formula; space group; theory; vt [km s⁻¹]
cubic Ga₁₂ErY₄; Im3̄m; ML-r²SCAN; 2.4
rhombohedral Zn₁₅Co₂Y₂; R3̄m; ML-r²SCAN; 2.7
Na4LaBa5; P4/mmm; ML-r²SCAN; 1.4
cubic Ni₃TaSe₄; P4̄3m; ML-r²SCAN; 1.7
MgPdP; P-6m2; ML-r²SCAN; 2.4
tetragonal Ru₂GaMg; I4₁/amd; ML-r²SCAN; 3.0
rhombohedral Cd₃TeSe₂; R3m; ML-r2SCAN+rVV10; 1.6
FeS5; P2/m; ML-r²SCAN; 3.6
orthorhombic DyGdC₄; Cmmm; ML-r²SCAN; 2.6
tetragonal CoRa₂Si₂O₇; P4̄2₁m; ML-r2SCAN+U; 2.6
monoclinic Li₆V₂O₁₃As₂; C2/c; ML-r²SCAN; 3.4
monoclinic BiPrO₂F₂; C2/m; ML-r2SCAN+rVV10; 2.2